Task: estimate the ML-r2SCAN+rVV10 result for the (100) surface of cubic zinc diselenide (ZnSe2) in #205 (from the bulk band edges).
Answer: ionization energy 5.08 eV

Task: estimate the ML-r2SCAN with HSE06 band edges result for Si(001) covered by Ti3Rh5, with interfacial P (remark: this method failed a lab check).
Answer: φBn 0.52 eV

Q: What does ML-r²SCAN give for the (010) surface of LaCu18BiIr3O39 in P2?
A: The E_vac − EF is 6.31 eV.

Q: What does ML-r²SCAN give for the (10-10) hexagonal ScTi3 surface in #194?
A: The surface energy per unit area is 1.74 J/m².